Machine-learning estimates, not calculations

Zr(0001)/HfC(110)
functional: surrogate r2SCAN+rVV10
remark: this method has passed no lab check, and failed one on pairs that react
work of separation W_sep: 4.8 J m-2